Output of a DFT surrogate:

formula	space group	case	functional	remark	result
W₅Si₃(110) on a ScNbO₄(110) substrate	-	-	ML-r2SCAN+rVV10	this method failed a lab check	interfacial work of separation 1.8 J/m²
trigonal Al₂Ge₂O₇(0001)	No. 162	from the bulk band edges	ML-r2SCAN	-	ionization potential (IP) 8.8 eV
monoclinic Rb₂Cu₂MnCl₆	No. 12	-	ML-r2SCAN+U+rVV10	-	electron effective mass 0.5 m_e
orthorhombic YLuO₃	No. 62	-	ML-r2SCAN	-	compression modulus 161 GPa
junction between InGaSb (In fraction 0.3125) and CdSSe (Se fraction 0.375) grown on InAs(001)	-	-	ML-HSE06 + SOC	this method failed a lab check	Ev(first layer) - Ev(second layer) 1.7 eV
amorphous Si52Ti48 oxide	-	-	ML-r2SCAN with HSE06's shift	a learned potential made the glass; this method failed a lab check	estimated Tauc gap 4.5 eV
Sr6V5Zn4O20F5	P-421c	(100) surface	ML-r2SCAN	-	surface formation energy 0.8 J/m²
Mo(110)/monolayer Bi₂Se₃	-	-	ML-r2SCAN+rVV10 with HSE06 band edges	this method failed a lab check	φBn -0.5 eV
InSc deposited on a-SiO₂	-	-	ML-r2SCAN	a learned potential made the glass; this method failed a lab check	effective work function 3.7 eV
In0.375Ga0.625As/GaAs0.5Sb0.5 on GaAs(110)	-	-	ML-HSE06 + SOC	this method failed a lab check	Ev(first layer) - Ev(second layer) -0.5 eV
MgCl₂(0001)/Si(111), fit 2	-	-	ML-r2SCAN+rVV10 with HSE06 band edges	-	Ev(film) - Ev(substrate) -3.9 eV
tetragonal Ti₂Be₂C₃	No. 87	-	ML-r2SCAN	-	room-temperature resistivity 19 micro-ohm cm
tetragonal BaAgSeF	No. 129	Ba vacancy defect, in the growth regime where the defect forms most readily	ML-r2SCAN+rVV10 with HSE06 band edges	further charges may be stable	formation energy for EF in the middle of the band gap 0.5 eV
monoclinic LiY₂CuSe₄	No. 14	Y-site Nb	ML-r2SCAN with HSE06 band edges	further charges may be stable	transition level ε(0/-1) measured from the VBM 1.8 eV
La7Dy14Sb3	Pa-3	-	ML-r2SCAN	-	ωp 1.5 eV
melt-quenched amorphous barium titanium oxynitride (Ti/(Ba+Ti) = 0.39, N/(N+O) = 0.26)	-	-	ML-r2SCAN+rVV10	a learned potential made the glass	Young's modulus (Y) 52 GPa